## La<sub>2</sub>Ni<sub>2</sub>AgP<sub>3</sub>Rh<sub>2</sub> [P2/m, monoclinic]
ML-r²SCAN results
figure of merit ρ<sub>0λ</sub>: 20.6 ×10⁻¹⁶ Ω m²

## Au2Al [C2/c]
ML-r²SCAN results
figure of merit ρ<sub>0λ</sub>: 12.7 ×10⁻¹⁶ Ω m²

## MoNi<sub>2</sub>Pd<sub>5</sub> [Pbam, orthorhombic]
ML-r²SCAN results
figure of merit ρ<sub>0λ</sub>: 16.2 ×10⁻¹⁶ Ω m²

## Pd7Cu [Fm-3m]
ML-r²SCAN results
figure of merit ρ<sub>0λ</sub>: 6.39 ×10⁻¹⁶ Ω m²

## Nb<sub>2</sub>Zn<sub>5</sub>Cu<sub>6</sub>W<sub>6</sub>Au<sub>5</sub> [P1, triclinic]
ML-r²SCAN results
figure of merit ρ<sub>0λ</sub>: 20.0 ×10⁻¹⁶ Ω m²

## VWMo6 [P4/mmm]
ML-r²SCAN results
figure of merit ρ<sub>0λ</sub>: 8.3 ×10⁻¹⁶ Ω m²

## Ca<sub>2</sub>Zn<sub>3</sub>Ga<sub>5</sub> [P-4m2, tetragonal]
ML-r²SCAN results
figure of merit ρ<sub>0λ</sub>: 15.3 ×10⁻¹⁶ Ω m²

## SrCr<sub>2</sub>Al<sub>20</sub> [Fd-3m, cubic]
ML-r²SCAN results
figure of merit ρ<sub>0λ</sub>: 25.3 ×10⁻¹⁶ Ω m²